# Properties predicted by machine learning for possibly hypothetical materials

Compound & Symmetry & Functional & Effective mass of a hole (m*$_{h}$) [mₑ] \\
\hline
Rb3MoCl6 & P21/c & ML-r2SCAN+U+rVV10 & 14.1 \\
yttrium chromium sulfide YCrS$_{3}$ & Pnma & ML-r2SCAN+rVV10 & 0.87 \\
GaSeF & Pnnm & ML-r2SCAN+rVV10 & 1.01 \\
FeCrTi(PO4)3 & P1 & ML-r2SCAN+U & 11.1 \\
NaCu$_{5}$As$_{2}$S$_{8}$ & Pm & ML-r2SCAN+rVV10 & 0.88 \\
Cs$_{4}$ThSiAt$_{12}$ & Pmm2 & ML-r2SCAN+rVV10 & 1.02 \\
barium yttrium aluminum oxide Ba$_{3}$YAl$_{2}$O$_{8}$ & P2/c & ML-r²SCAN & 4.0 \\
barium magnesium beryllium telluride BaMg$_{3}$Be$_{3}$Te$_{7}$ & I-42d & ML-r2SCAN+rVV10 & 0.77 \\